1. Sr$_3$AsS$_4$ [I4/mmm]: ML-r²SCAN+rVV10 mean atomic volume 25.2 Å³ per atom
2. Zr$_5$Ni$_2$Ag [I4/mcm]: ML-DFT-r2SCAN mean atomic volume 19.2 Å³ per atom
3. BaZnS2 [Pna21]: ML-r²SCAN shifted to the HSE06 gap threshold energy for direct absorption of 10 per micrometer 4.11 eV
4. Ta$_3$WSe$_2$S$_6$ [Imm2]: ML-r²SCAN+rVV10 633 nm reflectance 28.1 %